Machine-learning estimates, not calculations

m-HfO2, As on O's site next to La on Hf's site by surrogate HSE06 (remark: shallow levels aren't counted) → ε(+2/+1) − E_V 2.31 eV
wurtzite GaN [P63mc], Mg occupying one Ga site immediately neighbouring the C interstitial by ML-HSE06 → energy gain upon Mg_Ga(-1) + C_i(0) → Mg_Ga–C_i(-1) 0.51 eV
rutile TiO2, Y_Ti bound to a nearest-neighbour Ti vacancy in charge state -5 by ML-estimated HSE06 → migration energy 2.01 eV
cuprite Cu2O, In on Cu's site next to a vacancy of O by estimated HSE06 → stabilization energy of the pair in In_Cu(0) + v_O(0) → In_Cu–v_O(0) 0.42 eV
4H-SiC [P63mc], nearest-neighbor pair of substitutional Ti on the Si sublattice and Au replacing a C atom by ML-estimated HSE06 → binding energy (positive if they attract) (Au_C(+2) + Ti_Si(0) → Au_C–Ti_Si(+2)) 0.9 eV
beta-Si3N4, As in place of one Si atom paired with a Br_N substitution by ML-predicted HSE06 → binding energy (attraction positive) for As_Si(-3) + Br_N(-1) → As_Si–Br_N(-4) 1.63 eV
CdTe [F-43m], interstitial W atom with charge +3, zinc-blende by estimated HSE06 → migration enthalpy 1.37 eV
monoclinic ZrO2 [P21/c], C_Zr-V_O pair by ML-HSE06 (remark: shallow levels aren't counted) → thermodynamic 0/-1 level above the valence band 4.15 eV
cubic InP [F-43m], complex of one Mg atom in place of a host In atom and Zr substituting for In at nearest-neighbour separation by surrogate HSE06 → complex binding energy for total charge 0 0.28 eV
silicon, Li_i-Mn_i pair by surrogate HSE06 → charge-neutral pair binding energy 0.49 eV
cubic CaF2, interstitial K atom and Si substituting for Ca side by side by estimated HSE06 → energy released by the reaction Si_Ca(0) + K_i(+1) → Si_Ca–K_i(+1) 0.63 eV
α-aluminum(III) oxide, defect pair of a vanadium interstitial defect and a substitutional Sr impurity at the Al site by ML-predicted HSE06 hybrid DFT (remark: shallow levels aren't counted) → E_CBM - E(+3/+2) 8.06 eV
monoclinic Ga2O3, N_O-Sn_Ga pair by ML-HSE06 → binding energy for all-neutral constituents 2.48 eV
wurtzite AlN, As_N-Zr_Al complex by ML-HSE06 → binding energy when E_F lies at the conduction band's bottom 0.69 eV
orthorhombic YF3, O(F) diffusing via V(F) in charge state -2 by estimated r2SCAN → migration barrier 1.45 eV
rock-salt TiN, vacancy-assisted Pd on N sites (with V_N) by surrogate r2SCAN → migration barrier 3.41 eV
zincite (ZnO), complex of an empty O lattice site and a single Zn interstitial at nearest-neighbour separation by ML-predicted HSE06 → binding energy (positive if they attract) (v_O(+2) + Zn_i(+2) → v_O–Zn_i(+4)) -1.57 eV
MoS2, Cu interstitial in the 0 charge state, bulk 2H by surrogate r2SCAN → migration barrier 0.58 eV
GaAs, Co_i in charge state 0, zinc-blende by surrogate r2SCAN → migration barrier 0.32 eV
La2O3, +2 state of C on interstitial sites, hexagonal by ML-estimated r2SCAN → activation energy for migration 1.54 eV
C-type Sc2O3, S occupying one O site adjacent to Nb on the Sc sublattice by ML-HSE06 → complex binding energy, Nb_Sc(-2) + S_O(0) → Nb_Sc–S_O(-2) 0.96 eV
LiTaO3, Se substituting O and migrating via a O vacancy, q = 0, rhombohedral by estimated r2SCAN → migration barrier 3.58 eV
quartz-type GeO2, complex of Be substituting for Ge and Y in place of one Ge atom by ML-estimated HSE06 (remark: shallow levels aren't counted) → transition level above valence band (+1/0) 1.42 eV
wurtzite BeO, complex of a single Nb atom replacing Be and an interstitial N atom at nearest-neighbour separation by ML-HSE06 → complex binding energy, Nb_Be(-1) + N_i(-3) → Nb_Be–N_i(-4) 0.7 eV
α-quartz SiO2, substitutional Cd on the Si site in the first coordination shell of substitutional Sn on the Si site by surrogate HSE06 → binding energy for all-neutral constituents 0.52 eV
diamond, interstitial F next to the P_C substitutional defect by surrogate HSE06 → binding energy associated with P_C(+1) + F_i(-1) → P_C–F_i(0) 0.97 eV
Nb, Fe_Nb bound to a nearest-neighbour Nb vacancy, bcc by estimated r2SCAN → rate-limiting migration barrier 1.05 eV
SnO2 [P42/mnm], mobile interstitial Si in charge state 0, rutile by estimated r2SCAN → migration barrier 0.93 eV
SiGe, ordered as zinc blende (the real alloy is random), interstitial Cr atoms in the +2 charge state by ML-estimated r2SCAN → long-range migration barrier 0.77 eV
2H-WSe2, nearest-neighbour pair of Cd occupying one W site and La at a site normally held by W by estimated HSE06 → binding energy (positive if they attract) (Cd_W(-1) + La_W(-1) → Cd_W–La_W(-2)) 0.41 eV
fcc Pt, interstitially diffusing He by surrogate r2SCAN → diffusion barrier 0.66 eV
zircon, ZrSiO4, nearest-neighbour pair of substitutional Lu on the Si site and a single Re atom replacing Si by estimated HSE06 → binding energy associated with Lu_Si(-1) + Re_Si(+2) → Lu_Si–Re_Si(+1) 0.72 eV